compound  symmetry  theory  refractive index at 589 nm
Li2BiClO6  P21/c, No. 14  ML-r2SCAN shifted to the HSE06 gap with spin–orbit coupling  1.99
V2PH14C14O9  P-1  ML-r2SCAN+rVV10 shifted to the HSE06 gap  1.88
BeAl2Ge2As4  P-4, No. 81  ML-r2SCAN shifted to the HSE06 gap with spin–orbit coupling  3.92
CsHSeO3  P-1, No. 2  ML-r2SCAN shifted to the HSE06 gap  1.71
BaMoF6  Fm-3m, No. 225  ML-r2SCAN+U shifted to the HSE06 gap  1.43
Cs2SnI2Cl2  I4/mmm  ML-r2SCAN+rVV10 shifted to the HSE06 gap  2.26
Nb2H4CdIN5  P21/c, No. 14  ML-r2SCAN+rVV10 shifted to the HSE06 gap  2.55
C5H7ClNO4SbZn  P21/c, No. 14  ML-r2SCAN+rVV10 shifted to the HSE06 gap  1.79